Surrogate-model predictions

Pnnm PtGe2 (010) on I-4 Ni3P (100)
functional: surrogate r2SCAN+rVV10
work of separation: 2.47 J/m²

P63/mmc La (0001) on R-3m Th3N4 (0001)
functional: surrogate r2SCAN+rVV10
remark: this method failed a lab check: work of separation
work of separation: 1.98 J/m²

P-6m2 WN(10-10) on C2/c Ta2O5(100)
functional: surrogate r2SCAN+rVV10
remark: this method failed a lab check: work of separation
work of separation: 1.02 J/m²

NiAl(110) on Ti-ended Ti3SiC2(0001) (312 MAX structure)
functional: surrogate r2SCAN+rVV10
remark: this method has passed no lab check, and failed one on pairs that react
work of separation: 4.09 J/m²

Fm-3m NbN(100) on P6/mmm LaGa2(0001)
functional: surrogate r2SCAN+rVV10
work of separation: 1.8 J/m²

Fm-3m Rb2S (110) on Fm-3m Na2Se (110)
functional: surrogate r2SCAN+rVV10
work of separation: 0.38 J/m²

P42/mnm MgF2 (110) on Pnnm PtO2 (100)
functional: surrogate r2SCAN+rVV10
work of separation: 0.67 J/m²

I41/amd LuVO4(110) on Pna21 ZnSiN2(100)
functional: surrogate r2SCAN+rVV10
work of separation: 1.24 J/m²

P-6m2 LiPd (0001) on Pm-3m ScF3 (100)
functional: surrogate r2SCAN+rVV10
remark: this method failed a lab check: work of separation
work of separation: 1.13 J/m²

P63mc CdBr2 (0001) on P4/nmm NdOBr (001)
functional: surrogate r2SCAN+rVV10
work of separation: 0.2 J/m²

Fm-3m TaN (100) on P4/mmm CuAu (110)
functional: surrogate r2SCAN+rVV10
work of separation: 2.31 J/m²

Fm-3m NbC(100) on P63/mmc Ti2AlC(0001)
functional: surrogate r2SCAN+rVV10
work of separation: 4.09 J/m²

Im-3m Nb (110) on Cmcm InPO4 (011)
functional: surrogate r2SCAN+rVV10
remark: this method failed a lab check: work of separation
work of separation: 2.61 J/m²

P21/c Pd7Se2(001) on R-3m Bi2Te3(0001)
functional: surrogate r2SCAN+rVV10
remark: this method failed a lab check: work of separation
work of separation: 1.02 J/m²

R-3m RbLaSe2 (10-14) on Fm-3m BaF2 (110)
functional: surrogate r2SCAN+rVV10
work of separation: 0.65 J/m²

P4/mbm Ta3B2 (100) on P4/mmm CoPt (100)
functional: surrogate r2SCAN+rVV10
work of separation: 4.7 J/m²